Estimates from a network trained on simulations for known or invented materials.

crystal, space group, method, interband ε2 (3 eV)
NbNi6Cu5, "P2/m, monoclinic", ML-r2SCAN, 14.5
Ba4Zn6Sb8PdAu, R3m, ML-r2SCAN, 15.2